Approximate values from a learned model for real and hypothetical materials (not calculations):

1. monoclinic InSbTe (C2/m): ML-r2SCAN+rVV10 electron effective mass m* 0.227 m_0
2. rhombohedral V3NaK2F12 (R-3): ML-r2SCAN+U electron effective mass m* 37 m_0
3. triclinic Li2Rb2GeO4 (P-1): ML-r2SCAN electron effective mass m* 0.46 m_0
4. orthorhombic GaSBr (Pca21): ML-r2SCAN+rVV10 electron effective mass m* 0.41 m_0
5. monoclinic Ag2Mg4Sr3Rb6Cl22 (C2/c): ML-r2SCAN+rVV10 electron effective mass m* 0.46 m_0
6. monoclinic HoSr2AsO6 (P21/c): ML-r2SCAN electron effective mass m* 0.53 m_0
7. C30H28N2O4S4 (P-1): ML-r2SCAN+rVV10 electron effective mass m* 5.0 m_0
8. monoclinic Rh4Y2Ca6O15 (P2/c): ML-r2SCAN+U electron effective mass m* 2.8 m_0